Estimated by a model fitted to DFT

surrogate r2SCAN+rVV10 predicts that antimony telluride (0001) (R-3m)/barium aluminate (0001) (P6322) has a work of separation W_sep of 0.4 J/m2.
surrogate r2SCAN+rVV10 gives Im-3m Nb(100) on P4/mmm FePd(101) a work of separation W_sep of 3.7 J/m2.
surrogate r2SCAN+rVV10 predicts that Ru2Si(100) (Pnma)/dysprosium(0001) (P63/mmc) has a work of separation W_sep of 4.5 J/m2.
surrogate r2SCAN+rVV10 gives iridium(001)/tungsten dioxide (100) (tugarinovite type) (remark: this method has passed no lab check, and failed one on pairs that react) a work of separation W_sep of 2.5 J/m2.